README: all listed values are machine-learned estimates of what the stated method would give and should not be cited as calculations or measurements. Some random noise has been added.

The ML-HSE06 neutral-pair binding energy for substitutional Zn on the La site as a nearest neighbour of Au at a site normally held by La in hexagonal La2O3 is 0.1 eV.
When Pt at an interstitial site directly beside an extra F atom between lattice sites in GaN (P63mc) is treated with ML-HSE06, the binding energy (drop in energy from two distant neutral defects to one neutral pair) is 3.05 eV.
Estimated neutral binding energy (referenced to the two isolated neutral defects, positive if pairing is favoured) for the 1NN complex of H at a site normally held by C with the Mo_Si substitutional defect in 4H-SiC (ML-HSE06): about 2.0 eV.
In the case of Pt substituting for In next to one Ga atom in place of a host In atom in In2O3, the pairing energy (isolated neutral defects minus neutral pair, positive if bound) from ML-HSE06 is -1.0 eV.
For the Sn-on-Sc substitution and interstitial Pt in adjacent positions in the bixbyite Sc2O3 lattice, ML-HSE06 gives the defect-pair binding energy (all species neutral, positive for attraction) as about 1.1 eV.
At the ML-HSE06 level, the pair binding energy (neutral charge states, negative if unbound) for the 1NN complex of the Pd interstitial with Ru occupying one Ti site in anatase TiO2 is 3.07 eV.
The table lists the ML-HSE06 pair binding strength (energy by which the neutral pair lies below its separate neutral constituents) for the Si_Se substitutional defect directly beside the Ni_W substitutional defect in WSe2 (P63/mmc) as 1.8 eV.
In ML-HSE06, the defect binding energy (pair and separate parts all uncharged, positive means bound) associated with Ba at a site normally held by Ti and a vacant O site in adjacent positions in the TiO2 (P42/mnm) lattice is 5.5 eV.
